Approximate values from a learned model for known or invented materials (not calculations):

Ca3Pt7Mn2 (R-3m)
functional: ML-DFT-r2SCAN
plasma frequency ωp: 2.77 eV

Sr2PdPtAs2 (P3m1)
functional: ML-r2SCAN+rVV10
plasma frequency ωp: 4.42 eV

CsPt2Ge2 (Imma)
functional: ML-DFT-r2SCAN
plasma frequency ωp: 3.31 eV

CaMgNi5Sn (Immm)
functional: ML-DFT-r2SCAN
plasma frequency ωp: 3.39 eV

NbFe4B2Mo3Ir2 (P3m1)
functional: ML-DFT-r2SCAN
plasma frequency ωp: 2.04 eV

Ti8ZnGeBi3As3 (R3m)
functional: ML-DFT-r2SCAN
plasma frequency ωp: 1.86 eV

Cd4Rh2PdAu (I422)
functional: ML-DFT-r2SCAN
plasma frequency ωp: 5.01 eV

Ti4Ga3Fe10Ge4 (P2)
functional: ML-r2SCAN, from the Fermi surface
mean free-carrier plasma frequency ωpl: 1.71 eV

Ag2Zr3Si8 (C2/m)
functional: ML-r2SCAN+rVV10
plasma frequency ωp: 2.95 eV

La2MgCuO4 (C2/m)
functional: ML-DFT-r2SCAN
plasma frequency ωp: 2.42 eV

BaCo9Sb2 (R-3m)
functional: ML-DFT-r2SCAN
plasma frequency ωp: 3.06 eV

V4FeRu (P4/mmm)
functional: ML-DFT-r2SCAN
plasma frequency ωp: 4.11 eV

La6Mn3Co4Si9 (P-62m)
functional: ML-DFT-r2SCAN
plasma frequency ωp: 1.55 eV

U3Al (I4/mcm)
functional: ML-DFT-r2SCAN
plasma frequency ωp: 3.04 eV

Ga3Co2 (P4/mmm)
functional: ML-DFT-r2SCAN
plasma frequency ωp: 4.58 eV

Sc4Ir5Au (P4/mmm)
functional: ML-DFT-r2SCAN
plasma frequency ωp: 3.90 eV

SrLa5Nb6 (Immm)
functional: ML-DFT-r2SCAN
plasma frequency ωp: 2.88 eV

LaMgAg2Ga (Imm2)
functional: ML-DFT-r2SCAN
plasma frequency ωp: 4.52 eV

Sc4MoAl3 (I4/mmm)
functional: ML-DFT-r2SCAN
plasma frequency ωp: 2.72 eV

KGa2Mo6N9 (P-6c2)
functional: ML-DFT-r2SCAN
plasma frequency ωp: 2.71 eV

Sn7SbW12 (I4/mmm)
functional: ML-DFT-r2SCAN
plasma frequency ωp: 3.36 eV

CaNiSi (P2_13)
functional: ML-DFT-r2SCAN
plasma frequency ωp: 2.69 eV

BaMgPd2P2 (P-3m1)
functional: ML-DFT-r2SCAN
plasma frequency ωp: 4.60 eV

DyY8InSe3S3 (Amm2)
functional: ML-r2SCAN+rVV10
plasma frequency ωp: 2.79 eV

Nb2NiP (P2_1/m)
functional: ML-DFT-r2SCAN
plasma frequency ωp: 3.40 eV

La9Zr6In9Cu10 (P3m1)
functional: ML-DFT-r2SCAN
plasma frequency ωp: 1.42 eV

Co6Rh2Sn (P-6m2)
functional: ML-DFT-r2SCAN
plasma frequency ωp: 4.52 eV

MgNbP (Pnma)
functional: ML-DFT-r2SCAN
plasma frequency ωp: 2.70 eV

Ca2Pd5Re4 (Cmce)
functional: ML-DFT-r2SCAN
plasma frequency ωp: 2.76 eV

Ca3MgSi8 (P-4m2)
functional: ML-DFT-r2SCAN
plasma frequency ωp: 4.14 eV

YTi4SiC8 (P21)
functional: ML-DFT-r2SCAN
plasma frequency ωp: 2.09 eV

PaSc2C2 (P-3m1)
functional: ML-DFT-r2SCAN
plasma frequency ωp: 2.75 eV